Surrogate-model predictions

[surrogate HSE] bixbyite In2O3 (Ia-3), Be on In's site next to F on O's site: E_bind for (Be_In–F_O)• formed from Be_In× + F_O• (> 0 is attractive) = 0.5 eV
[ML-predicted HSE] cubic GaAs, Na_i-K_i (remark: shallow levels aren't counted): (2+/0) CTL above the VBM = 1.26 eV
[estimated HSE] zinc-blende ZnSe (F-43m, No. 216), K_i-Zn_Se: E_bind for (Zn_Se–K_i)••• formed from Zn_Se•• + K_i• (> 0 is attractive) = -0.53 eV
[ML-HSE] zinc-blende SiGe (F-43m), Be on Si's site next to Mg on Ge's site, an ordered alloy (remark: shallow levels aren't counted): (-/2-) CTL above the VBM = 0.28 eV
[estimated HSE] bixbyite Y2O3, Li_i-F_O: E_bind for neutral defects (> 0 is attractive) = 0.9 eV
[ML-predicted HSE] m-ZrO2, complex formed by a vanadium interstitial and C at the O position (remark: shallow levels aren't counted): (2-/3-) CTL above the VBM = 5.18 eV
[ML-r²SCAN] rutile GeO2, C_i diffusion, q=0: migration barrier = 1.62 eV
[ML-r²SCAN] zinc-blende GaP, Ca_i diffusion, q=+2: migration barrier = 1.47 eV
[ML-predicted HSE] diamond cubic Si, Zn_Si-Sb_Si (remark: shallow levels aren't counted): (0/-) CTL above the VBM = 0.29 eV
[estimated r²SCAN] C (Fd-3m), vanadium migration by the vacancy mechanism, diamond-cubic, on C's site, paired with a vacancy of C, charge +1: migration barrier = 8.34 eV
[ML-HSE] 2H-AlN, N_Al-Be_Al (remark: shallow levels aren't counted): (3-/4-) CTL below the CBM = 0.43 eV
[estimated r²SCAN] 3C-SiC, vacancy-mediated Co diffusion on the Si sublattice, q=+2: migration barrier = 5.25 eV
[surrogate HSE] beta-Ga2O3, V_O-Mo_Ga (remark: shallow levels aren't counted): (3+/2+) CTL above the VBM = 2.23 eV
[ML-estimated r²SCAN] rock-salt MgO, Co_i diffusion, q=+3: migration barrier = 1.26 eV
[ML-estimated HSE] HfSiO4 (I41/amd), Lu on Hf's site next to Sr on Hf's site (remark: shallow levels aren't counted): (2-/3-) CTL above the VBM = 1.5 eV
[estimated HSE] ZnGaInO4 (P2/m, No. 10), Mg_Zn-Ba_In, chemically ordered alloy: E_bind for neutral defects (> 0 is attractive) = 0.05 eV
[ML-HSE] diamond-cubic Ge (Fd-3m), Bi on Ge's site next to a vacancy of Ge: E_bind for (Bi_Ge–V_Ge)× formed from Bi_Ge• + V_Ge′ (> 0 is attractive) = 1.33 eV
[ML-HSE] wurtzite ZnO, vacancy-mediated Se diffusion on the O sublattice, q=+2: migration barrier = 1.87 eV
[surrogate HSE] HfZrO4 (Pc), interstitial Cu next to interstitial O, an ordered alloy (remark: shallow levels aren't counted): (-/3-) CTL above the VBM = 4.95 eV
[ML-predicted HSE] sinoite (Si2N2O), Ni_i-Co_i: E_bind for Fermi energy at the conduction band edge (> 0 is attractive) = -0.16 eV
[ML-predicted HSE] wurtzite GaN (P63mc), Ag on Ga's site next to Cl on N's site (remark: shallow levels aren't counted): (2+/+) CTL below the CBM = 3.18 eV
[ML-predicted HSE] monoclinic HfO2, V_O-K_Hf: E_bind for (K_Hf–V_O)′′ formed from K_Hf′′′ + V_O• (> 0 is attractive) = 2.03 eV
[ML-predicted HSE] cubic Sc2O3 (Ia-3, No. 206), F_i-Cl_O (remark: shallow levels aren't counted): (0/-) CTL above the VBM = 5.42 eV
[ML-estimated r²SCAN] La2O3 (P-3m1), P migration by the vacancy mechanism, hexagonal, on O's site, paired with a vacancy of O, charge +1: migration barrier = 1.42 eV